Estimates from a network trained on simulations for real and hypothetical materials:

Task: estimate the ML-r²SCAN+rVV10 result for melt-quenched amorphous Si-B-O-N (cation ratio Si:B = 79:21, N/(N+O) = 0.23) (remark: a learned potential made the glass).
Answer: Young modulus 85 GPa

Q: What does ML-r2SCAN give for La6In2ON in Fm-3m?
A: The α_V/3 at 300 K is 9.9 10⁻⁶/K.

Q: What does ML-r2SCAN give for monoclinic Ni2MgSc8 in C2/m?
A: The enthalpy of formation is -0.12 eV/atom.

Q: What does ML-r2SCAN give for NbPt2 on AlSb(110)?
A: The interfacial energy γ is 0.18 J/m^2.

Task: estimate the ML-r2SCAN result for Si as a dilute alloying solute in bcc aluminium.
Answer: heat of solution ΔH_sol from the pure element 0.73 eV

Q: What does ML-r2SCAN give for Na3Mg2F7 in I4/mmm?
A: The hole mass is 6.2 mₑ.

Q: What does ML-r²SCAN+rVV10 give for amorphous Si48C47N5 at 2.555 g/cm³ (remark: a learned potential made the glass)?
A: The E_form is 0.17 eV/atom.

Task: estimate the ML-r²SCAN+rVV10 result for Cu2ZnGeSe4 (001) [I-42m] with a LaH2 (110) [Fm-3m] overlayer (remark: this method failed a lab check).
Answer: work of separation 1.86 J/m^2